Machine-learning estimates for real and hypothetical materials (not simulated directly)

Task: estimate the ML-DFT-r2SCAN result for the (211) surface plane of Cr₄Si₃ in Pbcm.
Answer: WF 4.47 eV

Q: What does ML-r²SCAN with HSE06 band edges give for WSi2 on Ge(110) (remark: this method failed a lab check)?
A: The n-type Schottky barrier is 0.57 eV.